Surrogate-model predictions

ML-estimated r2SCAN+rVV10 predicts that Pm-3m LaPb3(100) on Fm-3m BaS(100) (remark: this method failed a lab check: work of separation) has a work of separation (WoS) of 0.6 J/m2.
ML-estimated r2SCAN+rVV10 gives I-42d CuBS2(103) on C2/c Nb2O5(100) a work of separation (WoS) of 0.6 J/m2.